# Values estimated by a neural network (not calculations)

Crystal  Space group  Theory  Formation energy from the elements [eV/atom]
NbVMo2Al2  P-3m1  ML-r2SCAN meta-GGA  -0.24
SrRhGa11  C2/m  ML-r2SCAN meta-GGA  -0.21
ordered PbSe0.5S0.5  P21/m  ML-r2SCAN+rVV10  -0.64
CeCoIr  Cmmm  ML-r2SCAN meta-GGA  -0.50
ordered Sn0.75Ge0.25Te  Pm  ML-r2SCAN+rVV10  -0.20
BeTaN2  P63mc  ML-r2SCAN meta-GGA  -1.07
Sr2NiBi5  I4mm  ML-r2SCAN+rVV10  -0.42
Ba2Sr4AlSiO9F  I-4  ML-r2SCAN meta-GGA  -3.29